Surrogate-model predictions

[ML-estimated r2SCAN+rVV10] cubic LaRu2(100) on hexagonal VB2(10-11): interfacial work of separation = 3.5 J/m^2
[ML-estimated r2SCAN+rVV10] I4/mcm Hf2Ge(112) on P-31c Ti3O(10-10): interfacial work of separation = 3.7 J/m^2
[ML-estimated r2SCAN+rVV10] rhombohedral PtTe(0001) on orthorhombic Sr2PdO3(001) (remark: this method failed a lab check: work of separation): interfacial work of separation = 0.6 J/m^2
[ML-estimated r2SCAN+rVV10] monoclinic TaS3(10-2) on cubic FeNi3(110): interfacial work of separation = 2.3 J/m^2
[ML-estimated r2SCAN+rVV10] rhombohedral PdCoO2(0001) on cubic AuZn(111): interfacial work of separation = 3.8 J/m^2
[ML-estimated r2SCAN+rVV10] orthorhombic ZrSi(001) on trigonal MgBr2(0001) (remark: this method failed a lab check: work of separation): interfacial work of separation = 0.3 J/m^2
[ML-estimated r2SCAN+rVV10] rhombohedral ZnTiO3(0001) on cubic K2O(111): interfacial work of separation = 0.6 J/m^2
[ML-estimated r2SCAN+rVV10] La(111) in contact with Al-terminated 211 MAX-type Ti2AlC(0001) (remark: this method has passed no lab check, and failed one on pairs that react): interfacial work of separation = 2.2 J/m^2
[ML-estimated r2SCAN+rVV10] cubic PtSn2(111) on tetragonal CaO2(001) (remark: this method failed a lab check: work of separation): interfacial work of separation = 0.9 J/m^2
[ML-estimated r2SCAN+rVV10] hexagonal Ta2AlC(0001) on tetragonal NdOBr(001) (remark: this method failed a lab check: work of separation): interfacial work of separation = 0.6 J/m^2
[ML-estimated r2SCAN+rVV10] CuZn(110) in contact with γ-LiAlO2-type LiAlO2(100) (remark: this method failed a lab check: a work of adhesion's change between two substrates): interfacial work of separation = 0.5 J/m^2
[ML-estimated r2SCAN+rVV10] cubic TaIr3(100) on tetragonal Mo3B2(100): interfacial work of separation = 5.7 J/m^2
[ML-estimated r2SCAN+rVV10] bcc Nb(100) on cubic BAs(110) (remark: this method failed a lab check: work of separation): interfacial work of separation = 3.2 J/m^2
[ML-estimated r2SCAN+rVV10] hexagonal Zr5Ge3(10-10) on orthorhombic LaScO3(100) (remark: this method failed a lab check: work of separation): interfacial work of separation = 2.3 J/m^2
[ML-estimated r2SCAN+rVV10] orthorhombic Ag3Sn(001) on rhombohedral RbDyS2(10-11) (remark: this method failed a lab check: work of separation): interfacial work of separation = 0.6 J/m^2
[ML-estimated r2SCAN+rVV10] tetragonal Ga2AsP(100) [zincblende (110)] on trigonal CaMg2Sb2(0001): interfacial work of separation = 0.9 J/m^2
[ML-estimated r2SCAN+rVV10] Cu(001) on LaScO3(001) (orthorhombic perovskite structure) (remark: this method failed a lab check: a work of adhesion's change between two substrates): interfacial work of separation = 1.3 J/m^2
[ML-estimated r2SCAN+rVV10] cubic LaPd3(111) on cubic LaMg2(111): interfacial work of separation = 2.6 J/m^2
[ML-estimated r2SCAN+rVV10] trigonal Zr5Te6(11-20) on trigonal Nd2O2S(0001) (remark: this method failed a lab check: work of separation): interfacial work of separation = 1.1 J/m^2
[ML-estimated r2SCAN+rVV10] rhombohedral NaYS2(0001) on monoclinic LaNbO4(22-1): interfacial work of separation = 0.5 J/m^2
[ML-estimated r2SCAN+rVV10] R-3m Ba3V2O8(0001) on Fd-3m MgAl2O4(111): interfacial work of separation = 2.3 J/m^2
[ML-estimated r2SCAN+rVV10] L21 Co2FeAl(111) on trigonal BaZnO2(10-10) (remark: this method failed a lab check: work of separation): interfacial work of separation = 2.1 J/m^2
[ML-estimated r2SCAN+rVV10] P63/mmc Ti3Al(0001) on P-3m1 Tm2O2S(0001) (remark: this method failed a lab check: work of separation): interfacial work of separation = 2.4 J/m^2
[ML-estimated r2SCAN+rVV10] P63/mmc Ti(0001) on I-42d CuInTe2(001) (remark: this method failed a lab check: work of separation): interfacial work of separation = 2.5 J/m^2
[ML-estimated r2SCAN+rVV10] β′-TaRu(101) on rhombohedral AgScO2(01-12) (remark: this method failed a lab check: work of separation): interfacial work of separation = 2.5 J/m^2
[ML-estimated r2SCAN+rVV10] cubic ScPt3(100) on rhombohedral KTbS2(10-14) (remark: this method failed a lab check: work of separation): interfacial work of separation = 1.6 J/m^2
[ML-estimated r2SCAN+rVV10] cubic YZn(110) on rhombohedral Sb2Te3(0001) (remark: this method failed a lab check: work of separation): interfacial work of separation = 1.7 J/m^2
[ML-estimated r2SCAN+rVV10] rhombohedral Bi2Te2S(0001) on orthorhombic CuSbS2(100): interfacial work of separation = 0.3 J/m^2
[ML-estimated r2SCAN+rVV10] orthorhombic RuP2(001) on 6H SiC(0001)B: interfacial work of separation = 3.6 J/m^2
[ML-estimated r2SCAN+rVV10] Fm-3m K2S(110) on Fm-3m Rb2TeCl6(110): interfacial work of separation = 0.2 J/m^2
[ML-estimated r2SCAN+rVV10] bcc W(110) on cubic ScAuSn(110) (remark: this method failed a lab check: work of separation): interfacial work of separation = 3.9 J/m^2
[ML-estimated r2SCAN+rVV10] rock-salt InTe(111) on tetragonal TiAl3(112): interfacial work of separation = 1.3 J/m^2